ML estimates for materials that may not exist (not simulated directly):

[ML-HSE06 + SOC] GaP0.875As0.125/Al0.5In0.5P heterojunction grown on InP(001) (remark: this method failed a lab check): conduction band offset of In0.5Al0.5P with respect to GaAs0.125P0.875 = 0.24 eV
[ML-HSE06 + SOC] In0.5625Al0.3125Ga0.125P/Ga0.4375In0.5625Sb heterojunction grown on InP(001) (remark: this method failed a lab check): conduction band offset of In0.5625Ga0.4375Sb with respect to In0.5625Al0.3125Ga0.125P = -0.14 eV
[ML-HSE06 + SOC] InAs/In0.5Al0.5As0.75Sb0.25 on In0.625Al0.375As(001) (remark: this method failed a lab check): conduction band offset of In0.5Al0.5As0.75Sb0.25 with respect to InAs = 0.74 eV
[ML-HSE06 + SOC] Al0.8125Ga0.1875As0.125Sb0.875/In0.1875Ga0.8125As0.0625Sb0.9375 heterojunction grown on GaSb(110) (remark: this method failed a lab check): conduction band offset of In0.1875Ga0.8125As0.0625Sb0.9375 with respect to Al0.8125Ga0.1875As0.125Sb0.875 = -0.58 eV
[ML-HSE06 + SOC] Ga0.75In0.25As/Al0.5625In0.4375As heterojunction grown on Si(001) (remark: this method failed a lab check): conduction band offset of In0.4375Al0.5625As with respect to In0.25Ga0.75As = 0.19 eV
[ML-HSE06 + SOC] aluminum antimonide/gallium phosphide heterojunction grown on AlAs(001) (remark: this method failed a lab check): conduction band offset of GaP with respect to AlSb = 0.08 eV
[ML-HSE06 + SOC] Al0.8125In0.1875Sb/In0.3125Al0.6875As0.75Sb0.25 heterojunction grown on InP0.5Sb0.5(110) (remark: this method failed a lab check): conduction band offset of In0.3125Al0.6875As0.75Sb0.25 with respect to In0.1875Al0.8125Sb = -0.81 eV
[ML-HSE06 + SOC] AlSb0.9375P0.0625/Al0.125In0.875As heterojunction grown on InAs(001) (remark: this method failed a lab check): conduction band offset of In0.875Al0.125As with respect to AlP0.0625Sb0.9375 = -1.18 eV
[ML-HSE06 + SOC] In0.0625Al0.875Ga0.0625N/gallium nitride heterojunction grown on GaN(0001) (remark: this method failed a lab check): conduction band offset of GaN with respect to In0.0625Al0.875Ga0.0625N = -0.89 eV
[ML-HSE06 + SOC] cadmium telluride/Al0.75In0.25As heterojunction grown on InP(110) (remark: this method failed a lab check): conduction band offset of In0.25Al0.75As with respect to CdTe = 0.31 eV
[ML-HSE06 + SOC] Ge0.5Si0.5/GaSb0.3125As0.6875 heterojunction grown on Si0.5Ge0.5(001) (remark: this method failed a lab check): conduction band offset of GaAs0.6875Sb0.3125 with respect to Si0.5Ge0.5 = 0.20 eV
[ML-HSE06 + SOC] Mg0.375Cd0.0625Zn0.5625O/In0.1875Al0.125Ga0.6875N on In0.125Ga0.875N(10−10) (remark: this method failed a lab check): conduction band offset of In0.1875Al0.125Ga0.6875N with respect to Mg0.375Cd0.0625Zn0.5625O = -0.30 eV
[ML-HSE06 + SOC] In0.5625Al0.1875Ga0.25As/In0.1875Al0.8125As0.6875Sb0.3125 heterojunction grown on InP(001) (remark: this method failed a lab check): conduction band offset of In0.1875Al0.8125As0.6875Sb0.3125 with respect to In0.5625Al0.1875Ga0.25As = 0.79 eV
[ML-HSE06 + SOC] Ga0.8125Al0.1875N/Ga0.625In0.375N heterojunction grown on In0.25Ga0.75N(0001) (remark: this method failed a lab check): conduction band offset of In0.375Ga0.625N with respect to Al0.1875Ga0.8125N = -0.98 eV
[ML-HSE06 + SOC] Ga0.6875In0.3125Sb/Ga0.75In0.25Sb heterojunction grown on InP(001) (remark: this method failed a lab check): conduction band offset of In0.25Ga0.75Sb with respect to In0.3125Ga0.6875Sb = 0.03 eV
[ML-HSE06 + SOC] aluminum phosphide/GaP0.4375As0.5625 heterojunction grown on In0.125Ga0.875P(001) (remark: this method failed a lab check): conduction band offset of GaAs0.5625P0.4375 with respect to AlP = 0.67 eV
[ML-HSE06 + SOC] InAs0.0625P0.9375/MgSe on InAs0.3125P0.6875(001) (remark: this method failed a lab check): conduction band offset of MgSe with respect to InAs0.0625P0.9375 = 0.87 eV
[ML-HSE06 + SOC] Al0.25Ga0.75As0.6875P0.3125/aluminum arsenide heterojunction grown on GaAs(001) (remark: this method failed a lab check): conduction band offset of AlAs with respect to Al0.25Ga0.75As0.6875P0.3125 = -0.21 eV
[ML-HSE06 + SOC] Zn0.125Cd0.875Te/Hg0.5625Cd0.4375Te on CdTe(001) (remark: this method failed a lab check): conduction band offset of Hg0.5625Cd0.4375Te with respect to Zn0.125Cd0.875Te = -0.70 eV
[ML-HSE06 + SOC] Ga0.6875In0.3125As/Ga0.125In0.875P heterojunction grown on In0.6875Ga0.3125P(001) (remark: this method failed a lab check): conduction band offset of In0.875Ga0.125P with respect to In0.3125Ga0.6875As = 0.22 eV
[ML-HSE06 + SOC] In0.75Ga0.25As/Zn0.1875Mg0.8125Se0.5Te0.5 on ZnTe(001) (remark: this method failed a lab check): conduction band offset of Zn0.1875Mg0.8125Se0.5Te0.5 with respect to In0.75Ga0.25As = 1.43 eV
[ML-HSE06 + SOC] gallium/Ge0.90625Si0.09375 heterojunction grown on Si(110) (remark: this method failed a lab check): conduction band offset of Si0.09375Ge0.90625 with respect to Ga = -0.04 eV
[ML-HSE06 + SOC] aluminum phosphide/gallium antimonide heterojunction grown on InP(001) (remark: this method failed a lab check): conduction band offset of GaSb with respect to AlP = 0.64 eV
[ML-HSE06 + SOC] AlN/Cd0.0625Zn0.9375O on AlN(0001) (remark: this method failed a lab check): conduction band offset of Cd0.0625Zn0.9375O with respect to AlN = -1.58 eV
[ML-HSE06 + SOC] Al0.4375In0.5625As/In0.125Ga0.875As0.8125Sb0.1875 heterojunction grown on GaAs(110) (remark: this method failed a lab check): conduction band offset of In0.125Ga0.875As0.8125Sb0.1875 with respect to In0.5625Al0.4375As = -0.01 eV
[ML-HSE06 + SOC] Al0.4375In0.5625As/Mg0.5625Hg0.4375Se heterojunction grown on InP(001) (remark: this method failed a lab check): conduction band offset of Hg0.4375Mg0.5625Se with respect to In0.5625Al0.4375As = -0.45 eV
[ML-HSE06 + SOC] MgTe0.6875S0.3125/InSb0.125As0.875 heterojunction grown on In0.375Ga0.625As(110) (remark: this method failed a lab check): conduction band offset of InAs0.875Sb0.125 with respect to MgS0.3125Te0.6875 = -1.06 eV
[ML-HSE06 + SOC] In0.1875Al0.0625Ga0.75As/InP0.8125As0.1875 heterojunction grown on InP(001) (remark: this method failed a lab check): conduction band offset of InAs0.1875P0.8125 with respect to In0.1875Al0.0625Ga0.75As = 0.07 eV
[ML-HSE06 + SOC] indium phosphide/Ga0.3125Al0.6875P heterojunction grown on GaAs(001) (remark: this method failed a lab check): conduction band offset of Al0.6875Ga0.3125P with respect to InP = 0.03 eV
[ML-HSE06 + SOC] Zn0.625Cd0.375S/AlP on In0.1875Al0.8125P(001) (remark: this method failed a lab check): conduction band offset of AlP with respect to Zn0.625Cd0.375S = 0.00 eV
[ML-HSE06 + SOC] Al0.875Ga0.125As/GaAs0.9375P0.0625 on GaAs(001) (remark: this method failed a lab check): conduction band offset of GaAs0.9375P0.0625 with respect to Al0.875Ga0.125As = -0.12 eV
[ML-HSE06 + SOC] Ga0.5In0.5As/gallium arsenide heterojunction grown on Hg0.375Mg0.625S(001) (remark: this method failed a lab check): conduction band offset of GaAs with respect to In0.5Ga0.5As = 0.32 eV